Machine-learning estimates, not calculations

According to ML-predicted r²SCAN+rVV10, cubic perovskite KMgH3(100) with a tetragonal ZnSiAs2(100) overlayer has a work of separation of 0.98 J/m2.
At the ML-predicted r²SCAN+rVV10 level, tetragonal Sr4As2O(001) with a hexagonal NiAs(10-10) overlayer (remark: this method failed a lab check: work of separation) shows a work of separation of 1.27 J/m2.